Calculated results with some random noise added

N at the O position complexed with F at the O position in monoclinic ordered Hf₀.₅Zr₀.₅O₂ [Pc, monoclinic] (alloy with ordered site occupancy) was studied in approximate HSE06 hybrid DFT, where its E_bind (> 0 is attractive) for (F_O–N_O)²⁻ from F_O⁻ + N_O⁻ equals 0.08 eV.

Diffusion of interstitial Cl in corundum Al₂O₃ [R-3c, rhombohedral] (q = -1) was studied in approximate r2SCAN meta-GGA (remark: In r2SCAN a form with the displaced host atom further from the guest, or the host further rearranged, lies up to 0.2 eV below the lowest compact form; The r2SCAN search in 270 sites also met a path whose top is at only about 0.8 eV), where its migration barrier for 3D percolation equals 0.79 eV.